Machine-learning estimates, not calculations

crystal	method	remark	work of separation [J/m²]
InBi(102)/Ti2AlN(10-10) stack	ML-r2SCAN+rVV10	-	1.37
W2B(001)/Sb2Se3(100) stack	ML-r2SCAN+rVV10	this method failed a lab check: work of separation	2.94
MoC(10-10)/NaTmS2(10-14) stack	ML-r2SCAN+rVV10	this method failed a lab check: work of separation	1.28
Cu2CdGeSe4(001)/rhombohedral CuAlO2(01-12) stack	ML-r2SCAN+rVV10	-	0.59
Ta4AlC3(0001)/Nb2AlC(0001) stack	ML-r2SCAN+rVV10	-	6.04
Mo5Ge3(110)/Rh(111) stack	ML-r2SCAN+rVV10	-	4.5
CuS(0001)/CeO2(111) stack	ML-r2SCAN+rVV10	this method failed a lab check: work of separation	1.26
TiSi2(001) [Cmcm]/V3S(101) stack	ML-r2SCAN+rVV10	-	3.2
P63/mmc AuSn(0001) on R-3c LaAlO3(01-12)	ML-r2SCAN+rVV10	this method failed a lab check: work of separation	1.28
Li-terminated LiAlO2(101)/La(001) interface	ML-r2SCAN+rVV10	this method failed a lab check: a work of adhesion's change between two substrates	0.79
Cr3C2(001)/Cu2CdSnTe4(001) stack	ML-r2SCAN+rVV10	this method failed a lab check: work of separation	2.12
Ac(100)/Sm2O2S(0001) stack	ML-r2SCAN+rVV10	this method failed a lab check: work of separation	1.71
tetragonal BaTiO3(210)/Th2N2Te(103) stack	ML-r2SCAN+rVV10	-	2.04
Ni3Si(111)/fcc Co(100) stack	ML-r2SCAN+rVV10	-	4.3
Pm-3m VTc(110) on Fm-3m TiC(100)	ML-r2SCAN+rVV10	-	4.05
Im-3m Ta(110) on Cmcm Hf3AlN(021)	ML-r2SCAN+rVV10	-	4.37
MnAs(10-11)/LaZn(110) stack	ML-r2SCAN+rVV10	-	2.22
TiN(100)/AgCoO2(10-10) stack	ML-r2SCAN+rVV10	this method failed a lab check: work of separation	1.73
Ni3C(10-14)/Ti2GaN(0001) stack	ML-r2SCAN+rVV10	-	5.39
Pm-3m Ni3Si(100) on Pbcn W2C(111)	ML-r2SCAN+rVV10	-	5.1
P-4m2 AlGaAs2(112) [zincblende (110)] on P-4m2 AlInAs2(112) [zincblende (110)]	ML-r2SCAN+rVV10	-	1.71
CoSi(110)/RuO2(100) stack	ML-r2SCAN+rVV10	-	3.47
fcc Co(111)/ε-GaSe(0001) stack	ML-r2SCAN+rVV10	this method failed a lab check: work of separation	0.73
Ca-terminated CaSnO3(010)/La(111) interface	ML-r2SCAN+rVV10	this method failed a lab check: a work of adhesion's change between two substrates	1.46
TaSe3(10-1)/ZrRu(100) stack	ML-r2SCAN+rVV10	-	2.67
GaSb(100)/MgO(100) stack	ML-r2SCAN+rVV10	-	0.62
Pt3Te4(0001)/Cu3Al(001) stack	ML-r2SCAN+rVV10	-	1.15
monoclinic BiVO4(010)/ScN(100) stack	ML-r2SCAN+rVV10	-	1.08
WC(10-10)/AlTaO4(010) stack	ML-r2SCAN+rVV10	this method failed a lab check: work of separation	1.36
monoclinic Ga2O3(100)/RuGa2(111) stack	ML-r2SCAN+rVV10	-	0.77
I-43m Li3NbO4(100) on Fm-3m MgS(100)	ML-r2SCAN+rVV10	-	0.57
Hf3AlN(021)/Ta2N(10-10) stack	ML-r2SCAN+rVV10	-	3.98